Machine-learning estimates, not calculations

La2O3(0001) [P-3m1] covered by YPO4(100) [I4_1/amd] by ML-predicted r2SCAN+rVV10 → interfacial work of separation 1.42 J m⁻²
Gd2Ti2O7(110) [Fd-3m] covered by CuAu3(100) [Pm-3m] by ML-predicted r2SCAN+rVV10 (remark: this method failed a lab check: work of separation) → interfacial work of separation 0.87 J m⁻²
Bi2GeTe4(0001) [R-3m] covered by CuCl(110) [F-43m] by ML-predicted r2SCAN+rVV10 → interfacial work of separation 0.26 J m⁻²
Ho2O2Se(01-11) [P-3m1] covered by YAg(100) [Pm-3m] by ML-predicted r2SCAN+rVV10 (remark: this method failed a lab check: work of separation) → interfacial work of separation 2.18 J m⁻²
P-4m2 InGaSb2(112) [zincblende (110)] on P42/mnm MnO2(110) by ML-predicted r2SCAN+rVV10 → interfacial work of separation 1.49 J m⁻²
P21/m MoTe2(001) on Fd-3m LaNi2(100) by ML-predicted r2SCAN+rVV10 → interfacial work of separation 1.43 J m⁻²
sinoite-type Si2N2O(010) covered by Ca(001) by ML-predicted r2SCAN+rVV10 (remark: this method failed its lab check) → interfacial work of separation 2.39 J m⁻²
LaP(100) [Fm-3m] covered by Na3OCl(100) [Pm-3m] by ML-predicted r2SCAN+rVV10 → interfacial work of separation 1.73 J m⁻²
ζ-Fe2N-type W2C(111) covered by La(001) by ML-predicted r2SCAN+rVV10 (remark: this method has passed no lab check, and failed one on pairs that react) → interfacial work of separation 3.13 J m⁻²
LiPd(10-10) [P-6m2] covered by Ni2B(110) [I4/mcm] by ML-predicted r2SCAN+rVV10 → interfacial work of separation 3.27 J m⁻²
Ta2Se(001) [P4/nmm] covered by Cu2SnTe3(010) [Imm2] by ML-predicted r2SCAN+rVV10 → interfacial work of separation 0.33 J m⁻²
CdF2(110) [Fm-3m] covered by MoS2(0001) [P6_3/mmc] by ML-predicted r2SCAN+rVV10 → interfacial work of separation 0.32 J m⁻²
CaF2(111) [Fm-3m] covered by TbHg(111) [Pm-3m] by ML-predicted r2SCAN+rVV10 (remark: this method failed a lab check: work of separation) → interfacial work of separation 0.65 J m⁻²
NdCd(100) [Pm-3m] covered by Ag3Sn(001) [Pmmn] by ML-predicted r2SCAN+rVV10 → interfacial work of separation 2.23 J m⁻²
I41md TaAs(001) on Immm V3B4(001) by ML-predicted r2SCAN+rVV10 → interfacial work of separation 4.86 J m⁻²
SnO2(100) [P4_2/mnm] covered by CsH(100) [Fm-3m] by ML-predicted r2SCAN+rVV10 → interfacial work of separation 0.63 J m⁻²